Estimated by a model fitted to DFT

Formula	Space group	Case	Functional	Result
AlN	P63mc	mobile interstitial Mg in the 0 charge state, wurtzite	ML-r2SCAN	energy barrier for diffusion (excluding formation) 1.2 eV
Al2O3	R-3c	As migration by the interstitial mechanism, corundum, charge +3	surrogate HSE06	energy barrier for diffusion (excluding formation) 2.97 eV
GaSb	F-43m	Si migration by the vacancy mechanism, zinc-blende, on Ga's site, paired with a vacancy of Ga, charge 0	ML-predicted r2SCAN	migration barrier 1.67 eV
YOF	R-3m	migration of interstitial Fe, rhombohedral, charge +2	ML-estimated r2SCAN	activation energy for migration 2.21 eV
bixbyite Sc2O3	Ia-3	diffusion of interstitial vanadium, 5+ charge state	ML-estimated hybrid DFT (HSE06)	migration barrier 1.85 eV
ZrO2	P21/c	vanadium migration by the interstitial mechanism, monoclinic, charge +3	ML-r2SCAN meta-GGA	migration barrier 2.35 eV
Y2O3	Ia-3	+1 state of P atom at an interstitial site, bixbyite	estimated HSE06	hopping barrier for long-range diffusion 1.38 eV
TiO2	P42/mnm	W interstitial in charge state +3, rutile	estimated HSE06	migration energy 1.89 eV
hafnon, HfSiO4	-	Ru on interstitial sites in charge state 0	estimated r2SCAN	migration energy 1.07 eV
SiC	F-43m	O hopping via vacancies, 3C, on Si's site, paired with a vacancy of Si, charge -1	ML-HSE06	migration barrier 6.28 eV
AlAs	F-43m	C on the As site paired with a As vacancy with charge +2, zinc-blende	ML-HSE06	migration barrier 2.39 eV
silicon	-	vacancy-mediated Na_Si (V_Si partner) in charge state +1	ML-estimated r2SCAN	rate-limiting migration barrier 1.97 eV
polar orthorhombic HfO2	-	Sr on interstitial sites, q = +2	ML-predicted r2SCAN	migration barrier 2.13 eV
wurtzite BeO	-	F_O bound to a nearest-neighbour O vacancy in the +1 charge state	surrogate HSE06	migration energy 4.84 eV